A fitted model's guesses for real and hypothetical materials

ML-r2SCAN+rVV10 with HSE06 band edges run on TiGe2(111) (Fddd)/LiCoO2(10-14) (R-3m) contact (remark: this method failed a lab check) finished: n-type Schottky barrier height = 1.75 eV
ML-r2SCAN+rVV10 with HSE06 band edges run on Pm-3m NbIr3(100) on P-3m1 Ho2O2Se(01-11) (remark: this method failed a lab check; 4f levels left out) finished: n-type Schottky barrier height = 1.27 eV
ML-r2SCAN+rVV10 with HSE06 band edges run on In(001) (I4/mmm)/TlBiTe2(10-14) (R-3m) contact (remark: this method failed a lab check) finished: n-type Schottky barrier height = -0.42 eV
ML-r2SCAN+rVV10 with HSE06 band edges run on Pb(100) (Fm-3m)/Lu2Si2O7(110) (C2/m) contact (remark: this method failed a lab check) finished: n-type Schottky barrier height = 2.21 eV
ML-r2SCAN+rVV10 with HSE06 band edges run on I41/amd Mo2N(001) on P-3m1 Ge2Sb2Te5(0001) (remark: this method failed a lab check) finished: n-type Schottky barrier height = -0.06 eV
ML-r2SCAN+rVV10 with HSE06 band edges run on Ag3Sn(001) (Pmmn)/GeO2(110) (P42/mnm) contact, coincidence cell 2 (remark: this method failed a lab check) finished: n-type Schottky barrier height = 0.30 eV
ML-r2SCAN+rVV10 with HSE06 band edges run on Fm-3m Al(111) on I-42m Zr3GeO8(001) (remark: this method failed a lab check) finished: n-type Schottky barrier height = 1.07 eV
ML-r2SCAN+rVV10 with HSE06 band edges run on Pm-3m TbMg(100) on P-42m AgIn5Se8(001), fit 2 (remark: this method failed a lab check; 4f levels left out) finished: n-type Schottky barrier height = 0.54 eV
ML-r2SCAN+rVV10 with HSE06 band edges run on LaRh2(111) (Fd-3m)/CaI2(0001) (P-3m1) contact (remark: this method failed a lab check) finished: n-type Schottky barrier height = 0.46 eV
ML-r2SCAN+rVV10 with HSE06 band edges run on V3B4(001) (Immm)/GaAsO4(01-12) (P3121) contact (remark: this method failed a lab check) finished: n-type Schottky barrier height = 0.69 eV
ML-r2SCAN+rVV10 with HSE06 band edges run on CoGa3(001) (P42/mnm)/CaHBr(001) (P4/nmm) contact (remark: this method failed a lab check) finished: n-type Schottky barrier height = 1.58 eV
ML-r2SCAN+rVV10 with HSE06 band edges run on Ag(111) (Fm-3m)/FeSi2(110) (Cmce) contact, coincidence cell 2 (remark: this method failed a lab check) finished: n-type Schottky barrier height = 1.18 eV